Within ML-r2SCAN+D3, Se47As43Sb10 glass (remark: a learned potential made the glass) is found to have a predicted band gap excluding tail states of 1.55 eV.

As53S39Ga8 glass was studied in ML-HSE06 (remark: a learned potential made the glass), where its predicted band gap excluding tail states equals 2.00 eV.